# Values estimated by a neural network for real and hypothetical materials (not calculations)

CrRuRhGa (F-43m) | ML-r2SCAN | estimated electronic band gap 0.00 eV
Rb₃MgMnFeF₉ (#164) | ML-HSE06 | ε_inf 2.22
InLiF4 (I41md) | ML-r2SCAN | formation enthalpy -2.93 eV per atom
Al₀.₆₂₅Ga₀.₃₇₅As₀.₈₁₂₅Sb₀.₁₈₇₅/Si₀.₁₅₆₂₅Ge₀.₇₁₈₇₅Sn₀.₁₂₅ heterojunction (substrate: In₀.₃₇₅Al₀.₆₂₅As(001)) | ML-HSE06 with spin–orbit coupling (remark: this method failed a lab check) | ΔEv (Al₀.₆₂₅Ga₀.₃₇₅As₀.₈₁₂₅Sb₀.₁₈₇₅ relative to Si₀.₁₅₆₂₅Ge₀.₇₁₈₇₅Sn₀.₁₂₅) -0.68 eV